Neural-network predictions for known or invented materials.

Se₀.₅₃As₀.₂₆Si₀.₁₆Ge₀.₀₅ glass
functional: ML-r²SCAN+D3
remark: a learned potential made the glass
predicted band gap excluding tail states: 1.9 eV

amorphous Si42Ta38Mg20 oxide
functional: ML-hybrid DFT (HSE06)
remark: a learned potential made the glass
predicted band gap (tail states included): 5.0 eV

As₀.₄₇Si₀.₃₅Ga₀.₁₅Se₀.₀₃ glass
functional: ML-r²SCAN+D3
remark: a learned potential made the glass
predicted band gap excluding tail states: 1.7 eV

S₀.₆₉Te₀.₁₉Si₀.₁₂ glass
functional: ML-hybrid DFT (HSE06)
remark: a learned potential made the glass
predicted band gap excluding tail states: 2.2 eV

Si₀.₅Y₀.₂₉Mg₀.₂₁O₁.₆₅ glass
functional: ML-hybrid DFT (HSE06)
remark: a learned potential made the glass
predicted band gap (tail states included): 5.6 eV

La₀.₅₄Te₀.₂₈Mg₀.₁₈O₁.₅₅ glass
functional: ML-hybrid DFT (HSE06)
remark: a learned potential made the glass
predicted band gap (tail states included): 4.2 eV

amorphous Sb23Te17Ga10S50
functional: ML-hybrid DFT (HSE06)
remark: a learned potential made the glass
predicted band gap excluding tail states: 1.7 eV

Ge₀.₃₄S₀.₂₈Te₀.₂₆Si₀.₁₂ glass
functional: ML-hybrid DFT (HSE06)
remark: a learned potential made the glass
predicted band gap excluding tail states: 1.8 eV

amorphous Si15As5Te28Se52
functional: ML-r²SCAN+D3
remark: a learned potential made the glass
predicted band gap excluding tail states: 1.5 eV

Se₀.₄₄Si₀.₄₁Sb₀.₁₅ glass
functional: ML-hybrid DFT (HSE06)
remark: a learned potential made the glass
predicted band gap excluding tail states: 2.1 eV

amorphous Se84Y16 oxide
functional: ML-DFT (r2SCAN)
remark: a learned potential made the glass
predicted band gap (tail states included): 3.2 eV

amorphous S23Sb20Ge57
functional: ML-hybrid DFT (HSE06)
remark: a learned potential made the glass
predicted band gap excluding tail states: 1.5 eV

amorphous Ta21Sb12Se67
functional: ML-hybrid DFT (HSE06)
remark: a learned potential made the glass
predicted band gap excluding tail states: 2.0 eV

S₀.₄₂Se₀.₃₃Ge₀.₁₉Sb₀.₀₆ glass
functional: ML-r²SCAN+D3
remark: a learned potential made the glass
predicted band gap excluding tail states: 2.0 eV

Sr₀.₆₂Y₀.₂₉Si₀.₀₉O₁.₂₄ glass
functional: ML-DFT (r2SCAN)
remark: a learned potential made the glass
predicted band gap (tail states included): 3.4 eV

amorphous Y52Al36Si12 oxide
functional: ML-hybrid DFT (HSE06)
remark: a learned potential made the glass
predicted band gap (tail states included): 5.3 eV